Estimates for ideal, clean interfaces

Q: What does ML-predicted r²SCAN+rVV10 give for Fd-3m LaNi2(110) on Im-3m Fe(110)?
A: The work of separation is 3.37 J/m².

Task: estimate the ML-predicted r²SCAN+rVV10 result for CaMg2Bi2(0001) (P-3m1) covered by YGa2(0001) (P6/mmm) (remark: this method failed a lab check: work of separation).
Answer: work of separation 1.43 J/m²